Estimated by a model fitted to DFT

1. hexagonal La2O3 (P-3m1), complex of a single Cu atom replacing La and C occupying one O site at nearest-neighbour separation: ML-HSE06 (remark: shallow levels aren't counted) ε(-3/-4) above the valence band maximum 4.06 eV
2. 4H-SiC (P63mc), F_C substitutional defect paired with Ga occupying one C site at nearest-neighbour distance: surrogate HSE06 (remark: shallow levels aren't counted) transition level above valence band (+1/0) 1.38 eV
3. zinc-blende SiGe, V_Ge-Cr_i pair, an ordered alloy: ML-predicted HSE06 binding energy with pair and constituents neutral 2.83 eV
4. diamond-cubic Ge (Fd-3m), single O interstitial and a single Zn atom replacing Ge side by side: ML-predicted HSE06 reaction energy gain for Zn_Ge(-2) + O_i(0) + 2 h⁺ → Zn_Ge–O_i(0) 0.21 eV
5. α-quartz SiO2 (P3221), interstitial O atom and the C_i defect on neighbouring sites: ML-HSE06 binding energy in the neutral charge state 4.18 eV
6. wurtzite GaN (P63mc), Te_N substitutional defect directly beside substitutional B on the Ga site: ML-predicted HSE06 (remark: shallow levels aren't counted) transition level above valence band (+2/+1) 0.35 eV
7. cubic BN, interstitial N beside a V_B vacancy: surrogate HSE06 binding energy for v_B(-2) + N_i(0) → v_B–N_i(-2) 3.98 eV
8. CaF2 (Fm-3m), substitutional Ti on the Ca sublattice beside Te substituting for F: estimated HSE06 pair binding energy (Te_F(-1) + Ti_Ca(+1) → Te_F–Ti_Ca(0)) 1.8 eV
9. silicon, B_Si-Ga_Si complex: estimated HSE06 neutral binding energy 0.2 eV
10. rock-salt TiC, vacancy-mediated Re_C (V_C partner): ML-estimated r2SCAN migration energy 4.65 eV
11. CuAu-type InGaAs2, Ba_In-Be_In complex, an ordered alloy: ML-estimated HSE06 binding energy (positive if they attract) (Ba_In(-1) + Be_In(-1) → Ba_In–Be_In(-2)) 0.09 eV
12. monoclinic HfO2 (P21/c), substitutional Fe on the Hf sublattice beside substitutional Ca on the Hf sublattice: ML-predicted HSE06 (remark: shallow levels aren't counted) ε(-2/-3) referenced to the valence band edge 1.8 eV